Values estimated by a neural network for possibly hypothetical materials (not simulated directly)

* orthorhombic Rh6ZnAl5 (Immm, no. 71): ML-r²SCAN incompressibility 212 GPa
* tetragonal CaMg11Pd (P4/mmm, no. 123): ML-PBEsol incompressibility 39.8 GPa